Estimates from a network trained on simulations for real and hypothetical materials.

The (11-20) facet of AlMo3V4 (R3m, #160) was studied in ML-RPBE, where its H adsorption energy (RPBE) equals -0.84 eV.

The (111) surface of Pr2V2O7 (Fd-3m) was studied in ML-RPBE, where its O adsorption energy (RPBE) equals 0.05 eV.